# Predictions of a model fitted to DFT (not first-principles results)

ML-r2SCAN+rVV10 run on a-Y0.81Mg0.15Ti0.04O1.445 (remark: a learned potential made the glass) finished: mean nearest-neighbour bond distance = 2.246 Å
ML-r2SCAN+rVV10 run on amorphous Al49Co36Hf15 oxide (remark: a learned potential made the glass) finished: mean nearest-neighbour bond distance = 1.924 Å
ML-r2SCAN+rVV10 run on amorphous Ge31Te51S18 (remark: a learned potential made the glass) finished: mean nearest-neighbour bond distance = 2.550 Å
ML-r²SCAN run on Si19Ti64W17 metallic glass (remark: a learned potential made the glass) finished: mean nearest-neighbour bond distance = 2.847 Å
ML-r2SCAN+rVV10 run on a-Hf12S88 (remark: a learned potential made the glass) finished: mean nearest-neighbour bond distance = 2.231 Å
ML-r2SCAN+rVV10 run on a-Zr0.47Ta0.39Nb0.14O2.265 (remark: a learned potential made the glass) finished: mean nearest-neighbour bond distance = 2.052 Å
ML-r²SCAN run on B19Fe60Hf11Zr10 metallic glass (remark: a learned potential made the glass) finished: mean nearest-neighbour bond distance = 2.605 Å
ML-r2SCAN+rVV10 run on a-P23Te77 (remark: a learned potential made the glass) finished: mean nearest-neighbour bond distance = 2.678 Å
ML-r2SCAN+rVV10 run on a-Ge0.58Sn0.3Zr0.12O2 (remark: a learned potential made the glass) finished: mean nearest-neighbour bond distance = 1.923 Å
ML-r2SCAN+rVV10 run on a-S46Se12Si35Sn7 (remark: a learned potential made the glass) finished: mean nearest-neighbour bond distance = 2.277 Å
ML-r2SCAN+rVV10 run on a-Nb0.64Hf0.26Ta0.1O2.37 (remark: a learned potential made the glass) finished: mean nearest-neighbour bond distance = 2.002 Å
ML-r²SCAN run on Ca78Ni9Ta8Zr5 metallic glass (remark: a learned potential made the glass) finished: mean nearest-neighbour bond distance = 3.568 Å
ML-r2SCAN+rVV10 run on a-In13S83Se4 (remark: a learned potential made the glass) finished: mean nearest-neighbour bond distance = 2.310 Å
ML-r2SCAN+rVV10 run on a-In0.63Si0.37O1.685 (remark: a learned potential made the glass) finished: mean nearest-neighbour bond distance = 1.999 Å
ML-r2SCAN+rVV10 run on a-Ge42In25Se33 (remark: a learned potential made the glass) finished: mean nearest-neighbour bond distance = 2.605 Å
ML-r²SCAN run on amorphous W77Ti10Te6N7 (remark: a learned potential made the glass) finished: mean nearest-neighbour bond distance = 2.838 Å